At the ML-r²SCAN level, amorphous HfO2 with a Cu3Zn overlayer (remark: a learned potential made the glass; this method failed a lab check) shows an effective work function of 4.0 eV.
According to ML-r²SCAN, the (0001) Pb3Mn6C4 surface in P-6m2 has a work function of 4.3 eV.
According to ML-r²SCAN, quasi-harmonic to first order, W4Pd6Mo6Hg5Ni9 in P-4m2 has a mean linear thermal expansion at 300 K by r2SCAN of 10 10⁻⁶/K.
At the ML-r²SCAN+rVV10 level, amorphous Ge18Sb16Te66 (remark: a learned potential made the glass) shows a Young's modulus of 21 GPa.
According to ML-r²SCAN+rVV10, the (111) HgTe surface in C2/c has an ionization potential of 5.2 eV.
According to ML-r²SCAN+rVV10, HgAm2F12 in P-1 has a mean electron mass of 17 electron masses.
According to ML-r²SCAN, the (100) surface of SrPtIr2O6 in Cmmm has a surface energy of 1.3 J/m².
At the ML-r²SCAN level, IrPd12Te12Cu7 in Pm-3m shows a predicted band gap of 0.0 eV.
According to ML-r²SCAN+rVV10, amorphous Si42Hf40Ta18 oxide (remark: a learned potential made the glass) has a density of 5.8 g/cm³.
According to ML-r²SCAN, MgSr2Ge2O7 in P-421m has a static permittivity of 9.
At the ML-r²SCAN+rVV10 level, the (11-2) C14H16Ag2F6N6O8S2 surface in C2/m (from the bulk band edges) shows an ionization potential of 5.4 eV.
According to ML-RPBE, the (100) AlNdSrO4 surface in I4mm has an adsorption energy of CO by RPBE of -0.6 eV.
According to ML-r²SCAN, Ac3Hf9Hg3B12Pd3C4 in P3m1 has a predicted band gap of 0.0 eV.
At the ML-r²SCAN level, a dilute Sn impurity in La in P63/mmc shows a heat of solution from its element of -1.8 eV.
At the ML model of a dielectric-dependent hybrid + SOC level, the SrSnxTi1−xO3 (x = 0.75)/PbTiO3 heterojunction, (001) orientation, at the in-plane lattice constant of KNb0.5Sb0.5O3 (remark: this method failed a lab check) shows a hole barrier from the first layer into the second of -1.5 eV.
According to ML-r²SCAN, MgTa on amorphous SiO2 (remark: a learned potential made the glass) has a unrelaxed work of separation of 1.3 J/m².